Estimates for ideal, clean interfaces

tetragonal WSi2(101)/trigonal CaMg2Sb2(0001) | estimated r2SCAN+rVV10 (remark: this method failed a lab check: work of separation) | work of separation 1.39 J/m²
hexagonal Be(10-10)/orthorhombic NiGe(001) | estimated r2SCAN+rVV10 | work of separation 2.41 J/m²
orthorhombic Pd2B(010)/cubic C(100) | estimated r2SCAN+rVV10 (remark: this method failed a lab check: work of separation) | work of separation 4.31 J/m²
trigonal Ti2O(0001)/monoclinic HfZrO4(10-2) [ferroelectric hafnia (210)] | estimated r2SCAN+rVV10 (remark: this method failed a lab check: work of separation) | work of separation 2.74 J/m²
P-6m2 WC(10-10) on P4/nmm LaSF(001) | estimated r2SCAN+rVV10 (remark: this method failed a lab check: work of separation) | work of separation 1.28 J/m²
tetragonal NbIr(110)/cubic Pb(111) | estimated r2SCAN+rVV10 | work of separation 2.52 J/m²
cubic Co2FeAl(111)/orthorhombic Ta3N5(001) | estimated r2SCAN+rVV10 (remark: this method failed a lab check: work of separation) | work of separation 2.83 J/m²
Pm-3m MgAu(100) on Fm-3m Rb2Te(111) | estimated r2SCAN+rVV10 (remark: this method failed a lab check: work of separation) | work of separation 0.5 J/m²
cubic HgPo(110)/cubic NaI(100) | estimated r2SCAN+rVV10 (remark: this method failed a lab check: work of separation) | work of separation 0.25 J/m²
cubic Li(111)/cubic Au(111) | estimated r2SCAN+rVV10 | work of separation 2.45 J/m²
hexagonal Be(10-11)/cubic NiAl(111) | estimated r2SCAN+rVV10 | work of separation 3.71 J/m²
hexagonal LaSeF(0001)/rhombohedral CuRhO2(10-14) | estimated r2SCAN+rVV10 | work of separation 1.18 J/m²
trigonal SiTe2(0001)/tetragonal WSi2(101) | estimated r2SCAN+rVV10 | work of separation 1.11 J/m²
Fm-3m Co(110) on Pnma Ir2Si(001) | estimated r2SCAN+rVV10 | work of separation 3.76 J/m²
cubic LaNi2(110)/cubic LiI(111) | estimated r2SCAN+rVV10 (remark: this method failed a lab check: work of separation) | work of separation 0.85 J/m²
Zn(0001)–GaPO4(01−12) interface | estimated r2SCAN+rVV10 (remark: this method failed a lab check: a work of adhesion's change between two substrates) | work of separation 0.46 J/m²
P63/m Nb3Se4(10-10) on I4/m Ti5Se4(100) | estimated r2SCAN+rVV10 | work of separation 1.62 J/m²
cubic Cu3Au(111)/cubic VRh3(100) | estimated r2SCAN+rVV10 | work of separation 3.88 J/m²
Cmcm TiSi2(001) on Fm-3m Rh(110) | estimated r2SCAN+rVV10 | work of separation 4.9 J/m²
cubic LiZn(110)/monoclinic SrBiO3(10-1) | estimated r2SCAN+rVV10 (remark: this method failed a lab check: work of separation) | work of separation 3.06 J/m²
P-6m2 WC(10-10) on Pnnm FeP2(101) | estimated r2SCAN+rVV10 (remark: this method failed a lab check: work of separation) | work of separation 3.49 J/m²
Ca(111)–V2C(110) interface | estimated r2SCAN+rVV10 (remark: this method has passed no lab check, and failed one on pairs that react) | work of separation 2.27 J/m²
cubic Fe(110)/tetragonal CaMoO4(112) | estimated r2SCAN+rVV10 (remark: this method failed a lab check: work of separation) | work of separation 1.18 J/m²
cubic Pb(100)/cubic LuIr2(100) | estimated r2SCAN+rVV10 | work of separation 2.22 J/m²